A fitted model's guesses for possibly hypothetical materials:

At the ML-r2SCAN level, lanthanum in palladium at 650 K shows a segregation free energy at grain boundaries (ΔF_seg) of -0.9 eV.

According to ML-r2SCAN, boron in tungsten at 550 K has a segregation free energy at grain boundaries (ΔF_seg) of -3.4 eV.

According to ML-r2SCAN, barium in silver at 600 K has a segregation free energy at grain boundaries (ΔF_seg) of -1.4 eV.

According to ML-r2SCAN, S in Pd at 650 K has a segregation free energy at grain boundaries (ΔF_seg) of -1.1 eV.

At the ML-r2SCAN level, hafnium in aluminum at 600 K shows a segregation free energy at grain boundaries (ΔF_seg) of -0.3 eV.

At the ML-r2SCAN level, iodine in nickel at 600 K shows a segregation free energy at grain boundaries (ΔF_seg) of -1.3 eV.

At the ML-r2SCAN level, Mo in Ni at 600 K shows a segregation free energy at grain boundaries (ΔF_seg) of -0.3 eV.

According to ML-r2SCAN, iron in palladium at 750 K has a segregation free energy at grain boundaries (ΔF_seg) of -0.1 eV.

At the ML-r2SCAN level, indium in aluminum at 750 K shows a segregation free energy at grain boundaries (ΔF_seg) of -0.5 eV.

According to ML-r2SCAN, N dissolved in Co (hcp) at 550 K has a segregation free energy at grain boundaries (ΔF_seg) of -0.5 eV.

According to ML-r2SCAN, sodium in molybdenum at 600 K has a segregation free energy at grain boundaries (ΔF_seg) of -1.2 eV.

According to ML-r2SCAN, antimony in copper at 800 K has a segregation free energy at grain boundaries (ΔF_seg) of -0.7 eV.

According to ML-r2SCAN, K in Rh at 550 K has a segregation free energy at grain boundaries (ΔF_seg) of -1.7 eV.

At the ML-r2SCAN level, arsenic in palladium at 750 K shows a segregation free energy at grain boundaries (ΔF_seg) of -0.6 eV.

According to ML-r2SCAN, zirconium in platinum at 550 K has a segregation free energy at grain boundaries (ΔF_seg) of -0.2 eV.

At the ML-r2SCAN level, Li in Cu at 900 K shows a segregation free energy at grain boundaries (ΔF_seg) of -0.2 eV.

According to ML-r2SCAN, niobium in nickel at 750 K has a segregation free energy at grain boundaries (ΔF_seg) of -0.6 eV.

At the ML-r2SCAN level, tungsten in aluminum at 450 K shows a segregation free energy at grain boundaries (ΔF_seg) of -0.4 eV.

According to ML-r2SCAN, cobalt in molybdenum at 450 K has a segregation free energy at grain boundaries (ΔF_seg) of -1.1 eV.

According to ML-r2SCAN, Cr in Cu at 750 K has a segregation free energy at grain boundaries (ΔF_seg) of -0.3 eV.

According to ML-r2SCAN, niobium in platinum at 600 K has a segregation free energy at grain boundaries (ΔF_seg) of -0.1 eV.

At the ML-r2SCAN level, technetium in molybdenum at 700 K shows a segregation free energy at grain boundaries (ΔF_seg) of -0.4 eV.

According to ML-r2SCAN, Sn in Mo at 550 K has a segregation free energy at grain boundaries (ΔF_seg) of -0.9 eV.

According to ML-r2SCAN, hydrogen in copper at 700 K has a segregation free energy at grain boundaries (ΔF_seg) of -0.2 eV.